Crystal & Symmetry & Functional & Volume [Å³ per atom] \\
\hline
trigonal Sm$_{2}$Zr$_{3}$Cu$_{2}$Ge$_{5}$Ir$_{3}$Pd$_{4}$ & P3m1 & ML-DFT-r2SCAN & 17.4 \\
Y2Ta5Al2RuC5 & P-4m2 & ML-DFT-r2SCAN & 14.3 \\